Task: estimate the ML model of a dielectric-dependent hybrid + SOC result for BiAlO3/K0.5Ag0.5NbO3 on SrHf0.5Sn0.5O3(001) (remark: this method failed a lab check).
Answer: hole barrier from the first layer into the second 0.12 eV

Task: estimate the ML model of a dielectric-dependent hybrid + SOC result for a K$_{0.5}$Ag$_{0.5}$NbO$_3$/Sr$_{0.5}$Ca$_{0.5}$ZrO$_3$ heterostructure on a (001) LaScO$_3$ substrate (remark: this method failed a lab check).
Answer: hole barrier from the first layer into the second 0.88 eV

Task: estimate the ML model of a dielectric-dependent hybrid + SOC result for SrTiO3/K0.5Na0.5NbO3 on CaZrO3(001) (remark: this method failed a lab check).
Answer: hole barrier from the first layer into the second 0.15 eV

Q: What does an ML model of a dielectric-dependent hybrid + SOC give for LaSc0.25Lu0.75O3/KTaO3 on PbHfO3(001) (remark: this method failed a lab check)?
A: The hole barrier from the first layer into the second is 0.16 eV.

Task: estimate the ML model of a dielectric-dependent hybrid + SOC result for BaHf0.5Ge0.5O3/LaSc0.5Lu0.5O3 on Ba0.5Pb0.5Sn0.5Ti0.5O3(001) (remark: this method failed a lab check).
Answer: hole barrier from the first layer into the second -0.64 eV

Q: What does an ML model of a dielectric-dependent hybrid + SOC give for a β-(Al$_{0.75}$In$_{0.25}$)$_2$O$_3$/β-InYO$_3$ heterostructure on a (010) β-AlIn$_{0.5}$Ga$_{0.5}$O$_3$ substrate (remark: this method failed a lab check)?
A: The hole barrier from the first layer into the second is -0.45 eV.

Task: estimate the ML model of a dielectric-dependent hybrid + SOC result for a β-Al$_{0.75}$In$_{0.25}$GaO$_3$/β-(Al$_{0.375}$Ga$_{0.625}$)$_2$O$_3$ heterostructure on a (010) β-Al$_{1.5}$Ga$_{0.5}$O$_3$ substrate (remark: this method failed a lab check).
Answer: hole barrier from the first layer into the second 0.07 eV

Task: estimate the ML model of a dielectric-dependent hybrid + SOC result for a sodium tantalate/yttrium scandate heterostructure on a (001) BaSn$_{0.5}$Ge$_{0.5}$O$_3$ substrate (remark: this method failed a lab check).
Answer: hole barrier from the first layer into the second -0.10 eV

Task: estimate the ML model of a dielectric-dependent hybrid + SOC result for a β-(Al$_{0.75}$In$_{0.25}$)$_2$O$_3$/β-AlGaO$_3$ heterostructure on a (010) β-Al$_{0.75}$Ga$_{1.25}$O$_3$ substrate (remark: this method failed a lab check).
Answer: hole barrier from the first layer into the second -0.21 eV

Task: estimate the ML model of a dielectric-dependent hybrid + SOC result for a sodium antimonate/sodium tantalate heterostructure on a (001) LaAl$_{0.25}$Sc$_{0.75}$O$_3$ substrate (remark: this method failed a lab check).
Answer: hole barrier from the first layer into the second -0.38 eV

Task: estimate the ML model of a dielectric-dependent hybrid + SOC result for a sodium niobate/potassium metaantimonate heterostructure on a (001) CaHfO$_3$ substrate (remark: this method failed a lab check).
Answer: hole barrier from the first layer into the second 0.37 eV

Task: estimate the ML model of a dielectric-dependent hybrid + SOC result for a potassium niobate/lead metastannate heterostructure on a (001) NdGaO$_3$ substrate (remark: this method failed a lab check).
Answer: hole barrier from the first layer into the second -0.61 eV

Q: What does an ML model of a dielectric-dependent hybrid + SOC give for BaTiO3/YAl0.5Lu0.5O3 on BaGe0.25Ti0.75O3(001) (remark: this method failed a lab check)?
A: The hole barrier from the first layer into the second is 0.08 eV.

Task: estimate the ML model of a dielectric-dependent hybrid + SOC result for a sodium tantalate/PbHf$_{0.25}$Sn$_{0.75}$O$_3$ heterostructure on a (001) KTa$_{0.5}$Sb$_{0.5}$O$_3$ substrate (remark: this method failed a lab check).
Answer: hole barrier from the first layer into the second -0.69 eV

Q: What does an ML model of a dielectric-dependent hybrid + SOC give for SrHf0.75Ge0.25O3/ScLaO3 on Sr0.5Ca0.5TiO3(001) (remark: this method failed a lab check)?
A: The hole barrier from the first layer into the second is -0.57 eV.

Task: estimate the ML model of a dielectric-dependent hybrid + SOC result for a sodium tantalate/potassium niobate heterostructure on a (001) GdScO$_3$ substrate (remark: this method failed a lab check).
Answer: hole barrier from the first layer into the second -0.20 eV

Task: estimate the ML model of a dielectric-dependent hybrid + SOC result for a BaZr$_{0.5}$Sn$_{0.5}$O$_3$/barium titanate heterostructure on a (001) SrZrO$_3$ substrate (remark: this method failed a lab check).
Answer: hole barrier from the first layer into the second -0.87 eV

Q: What does an ML model of a dielectric-dependent hybrid + SOC give for a Sr$_{0.5}$Ca$_{0.5}$TiO$_3$/BiAlO$_3$ heterostructure on a (001) KNbO$_3$ substrate (remark: this method failed a lab check)?
A: The hole barrier from the first layer into the second is -0.41 eV.

Task: estimate the ML model of a dielectric-dependent hybrid + SOC result for a β-(Al$_{0.25}$Ga$_{0.75}$)$_2$O$_3$/β-Al$_{0.5}$In$_{0.25}$Ga$_{1.25}$O$_3$ heterostructure on a (001) β-Al$_{0.75}$In$_{0.5}$Ga$_{0.75}$O$_3$ substrate (remark: this method failed a lab check).
Answer: hole barrier from the first layer into the second 0.00 eV

Task: estimate the ML model of a dielectric-dependent hybrid + SOC result for a lanthanum scandate/sodium antimonate heterostructure on a (001) Ba$_{0.5}$Pb$_{0.5}$Hf$_{0.75}$Sn$_{0.25}$O$_3$ substrate (remark: this method failed a lab check).
Answer: hole barrier from the first layer into the second 0.32 eV

Task: estimate the ML model of a dielectric-dependent hybrid + SOC result for Ba0.5Pb0.5Hf0.75Ti0.25O3/K0.5Na0.5NbO3 on BaSn0.5Ge0.5O3(001) (remark: this method failed a lab check).
Answer: hole barrier from the first layer into the second 0.49 eV

Q: What does an ML model of a dielectric-dependent hybrid + SOC give for β-AlIn0.5Ga0.5O3/β-Al1.5Ga0.5O3 on β-Ga2O3(010) (remark: this method failed a lab check)?
A: The hole barrier from the first layer into the second is 0.08 eV.

Q: What does an ML model of a dielectric-dependent hybrid + SOC give for a lanthanum scandate/Ba$_{0.5}$Ca$_{0.5}$SnO$_3$ heterostructure on a (001) KTaO$_3$ substrate (remark: this method failed a lab check)?
A: The hole barrier from the first layer into the second is 0.79 eV.

Task: estimate the ML model of a dielectric-dependent hybrid + SOC result for a strontium zirconate/Ba$_{0.5}$Ca$_{0.5}$TiO$_3$ heterostructure on a (001) Sr$_{0.5}$Pb$_{0.5}$HfO$_3$ substrate (remark: this method failed a lab check).
Answer: hole barrier from the first layer into the second -0.88 eV

Q: What does an ML model of a dielectric-dependent hybrid + SOC give for a β-Al$_{0.25}$In$_{0.5}$Ga$_{1.25}$O$_3$/β-Ga$_2$O$_3$ heterostructure on a (010) β-In$_{0.25}$Ga$_{1.75}$O$_3$ substrate (remark: this method failed a lab check)?
A: The hole barrier from the first layer into the second is 0.10 eV.

Q: What does an ML model of a dielectric-dependent hybrid + SOC give for PbHfO3/Ba0.5Sr0.5Zr0.25Hf0.75O3 on PbZr0.25Sn0.75O3(001) (remark: this method failed a lab check)?
A: The hole barrier from the first layer into the second is 1.21 eV.

Task: estimate the ML model of a dielectric-dependent hybrid + SOC result for a Na$_{0.5}$Ag$_{0.5}$TaO$_3$/Sr$_{0.5}$Pb$_{0.5}$ZrO$_3$ heterostructure on a (001) Ca$_{0.5}$Pb$_{0.5}$SnO$_3$ substrate (remark: this method failed a lab check).
Answer: hole barrier from the first layer into the second -0.57 eV

Task: estimate the ML model of a dielectric-dependent hybrid + SOC result for a Ba$_{0.5}$Pb$_{0.5}$HfO$_3$/lanthanum indate heterostructure on a (001) LaAl$_{0.5}$Ga$_{0.5}$O$_3$ substrate (remark: this method failed a lab check).
Answer: hole barrier from the first layer into the second 0.43 eV

Task: estimate the ML model of a dielectric-dependent hybrid + SOC result for KTaO3/LaScO3 on SrHf0.25Ti0.75O3(001) (remark: this method failed a lab check).
Answer: hole barrier from the first layer into the second -0.19 eV

Task: estimate the ML model of a dielectric-dependent hybrid + SOC result for a LaSc$_{0.5}$In$_{0.5}$O$_3$/potassium niobate heterostructure on a (001) BaZr$_{0.75}$Sn$_{0.25}$O$_3$ substrate (remark: this method failed a lab check).
Answer: hole barrier from the first layer into the second -0.37 eV

Task: estimate the ML model of a dielectric-dependent hybrid + SOC result for a K$_{0.5}$Ag$_{0.5}$TaO$_3$/barium stannate heterostructure on a (001) KTa$_{0.5}$Nb$_{0.5}$O$_3$ substrate (remark: this method failed a lab check).
Answer: hole barrier from the first layer into the second 0.64 eV

Task: estimate the ML model of a dielectric-dependent hybrid + SOC result for NaSbO3/BiGaO3 on PrScO3(001) (remark: this method failed a lab check).
Answer: hole barrier from the first layer into the second -1.35 eV